Estimates for ideal, clean interfaces

discandium carbide (0001) deposited on Ti5Se4(110) / ML-r²SCAN+rVV10 / ideal work of separation 1.72 J/m²
P63/mmc Zr3Al3C5(0001) on F-43m GaAs(110) / ML-r²SCAN+rVV10 (remark: this method failed a lab check: work of separation) / ideal work of separation 1.71 J/m²
Co2FeAl(110) deposited on silica(100) [P41212] / ML-r²SCAN+rVV10 (remark: this method failed a lab check: work of separation) / ideal work of separation 2.32 J/m²
PdCoO2(01-12) deposited on VTc(110) / ML-r²SCAN+rVV10 / ideal work of separation 3.56 J/m²
Ti2AlN(10-10) deposited on RbHoO2(0001) / ML-r²SCAN+rVV10 (remark: this method failed a lab check: work of separation) / ideal work of separation 0.47 J/m²
P-3m1 Pr2O3(0001) on P-3m1 La2O3(01-11) / ML-r²SCAN+rVV10 / ideal work of separation 1.58 J/m²
copper germanium telluride (121) deposited on CuAu(001) / ML-r²SCAN+rVV10 / ideal work of separation 2.12 J/m²
pentatantalum trisilicide (211) deposited on lithium selenide (111) / ML-r²SCAN+rVV10 (remark: this method failed a lab check: work of separation) / ideal work of separation 0.86 J/m²
Co(0001) on Ti-ended Ti3SiC2(0001) (312 MAX structure) / ML-r²SCAN+rVV10 (remark: this method has passed no lab check, and failed one on pairs that react) / ideal work of separation 4.85 J/m²
gallium(001) deposited on strontium selenide (100) / ML-r²SCAN+rVV10 (remark: this method failed a lab check: work of separation) / ideal work of separation 0.62 J/m²
V2GaC(0001) deposited on Ni3Sn4(100) / ML-r²SCAN+rVV10 / ideal work of separation 3.75 J/m²
Pm-3m TiIr3(100) on Im-3m W(110) / ML-r²SCAN+rVV10 / ideal work of separation 6.26 J/m²
palladium(111) deposited on LaOS(110) / ML-r²SCAN+rVV10 (remark: this method failed a lab check: work of separation) / ideal work of separation 1.47 J/m²
platinum silicide (100) deposited on scandium monosilicide (010) / ML-r²SCAN+rVV10 / ideal work of separation 2.9 J/m²
hafnium ditelluride (0001) deposited on CuAu(110) / ML-r²SCAN+rVV10 / ideal work of separation 0.9 J/m²
antimony selenide (100) deposited on ZrGeTe4(010) / ML-r²SCAN+rVV10 / ideal work of separation 0.33 J/m²